{"formula": "LaMgCo", "sg": "P4/nmm", "case": "neutral Co vacancy, Co-rich", "xc": "ML-DFT (r2SCAN)", "E_form [eV]": 0.4}